# Machine-learning estimates

| compound | space group | case | functional | remark | E(0/-) - E_VBM [eV] |
|---|---|---|---|---|---|
| Ba2ZnSe3 | Pnma, orthorhombic | substitutional Te on the Se site | ML-r²SCAN+rVV10 with HSE06 band edges | further charges may be stable | 2.70 |
| Ca2BiPaTe6 | Cmc21, orthorhombic | antisite Bi on the Ca sublattice | ML-r²SCAN with HSE06 band edges | further charges may be stable | 1.32 |
| ordered GaSe0.5S0.5 | P63mc, hexagonal | vacant S site | ML-DD-RSH-CAM | further charges may be stable | 1.67 |
| BiScS3 | P21/m, monoclinic | substitutional Fe on the Sc site | ML-DFT-HSE06 | further charges may be stable | 0.56 |